{"formula": "ZnCoTc₄O₁₆", "sg": "P2₁", "xc": "ML-r2SCAN+U", "energy advantage of parallel spin alignment over the best alternative arrangement [meV per magnetic atom]": -1}
{"formula": "cobalt(II) metasilicate (CoSiO₃)", "sg": "Cmcm", "xc": "ML-r2SCAN+U", "energy advantage of parallel spin alignment over the best alternative arrangement [meV per magnetic atom]": -7}